A fitted model's guesses for real and hypothetical materials (not first-principles results)

| compound | theory | electron barrier [eV] |
|---|---|---|
| Ru(0001)–Sr-terminated SrSnO3(010) (orthorhombic perovskite type) interface | ML-r2SCAN+rVV10 with HSE06 band edges | 0.42 |
| Ag(111)–YTaO4(010) (M′-fergusonite type) interface | ML-r2SCAN+rVV10 with HSE06 band edges | 1.19 |
| Pd(111)–SiC(10−10) (4H structure) interface | ML-r2SCAN+rVV10 with HSE06 band edges | 1.90 |
| CuAu(101)–Al-terminated LiAlO2(101) (γ-LiAlO2 type) interface | ML-r2SCAN+rVV10 with HSE06 band edges | 3.50 |
| Au(111)–Si-terminated La2SiO5(010) (X1 oxyorthosilicate type) interface | ML-r2SCAN+rVV10 with HSE06 band edges | 3.15 |
| Pt(001)–Y2Si2O7(110) (thortveitite type) interface | ML-r2SCAN+rVV10 with HSE06 band edges | 3.18 |
| Re(0001)–PbF2(110) (fluorite type) interface | ML-r2SCAN+rVV10 with HSE06 band edges | 2.29 |
| TiN(001)–MgGa2O4(001) (spinel type) interface | ML-r2SCAN+rVV10 with HSE06 band edges | 0.45 |